- Sc$_2$CoSi$_2$ in C2/m, no. 12, (20$\bar{1}$) surface: ML-r²SCAN surface energy γ 1.27 J/m²
- Ti3CSe3 in P21/m, (001) surface: ML-r²SCAN surface energy γ 0.26 J/m²